Estimates, from a fitted model

# ML-estimated enthalpy of formation from the elements [eV/atom]; ML-estimated H_V [GPa]; ML-estimated Debye temperature [kelvins]
Na2GeCl6 = -1.53 0.85 197
Fe2Ge = -0.08 4.77 362
ScGaH2 = -0.52 4.73 503
europium oxyfluoride = -3.81 6.5 358
Ru4Pt = 0.01 3.28 458
P3Ru = -0.58 13.1 571
KF2 = -1.98 0.69 245
YTa = 0.05 1.68 221
Cs2PdBr4 = -1.44 0.60 110
BiFe(BS3)2 = -0.52 2.56 282
Li6Pm4Se3O18 = -2.41 5.8 482
Y2Br3N = -2.15 2.60 199
Ce2ZrO3 = -3.24 8.7 380
SrPd3 = -0.47 2.43 248
YbIO = -2.75 3.47 186
Zr0.9Hf0.1C0.96 = -1.07 25.3 680
Sc2Zn2O5 = -2.97 8.3 520
Al5O9 = -3.26 16.8 986
Ni0.8Cu0.2I2 = -0.31 1.22 134
Rb2GeCl6 = -1.66 0.93 166
Gd5Te3 = -1.27 2.21 178
ZrNiGe = -0.84 7.1 444
CeAlCu4 = -0.27 5.6 298
C5Rh4 = 0.15 12.5 471
Ge3H = 0.07 4.03 292
LuNiAs (Pnma, #62) = -1.03 5.6 298
PrSI = -2.13 1.71 186
MoCo2 (P63/mmc) = -0.04 8.6 487
SbBrO = -1.13 1.28 173
TeWO6 = -1.61 8.3 448
SbO = -1.20 3.03 255
Pd13Fe4 = -0.15 2.27 314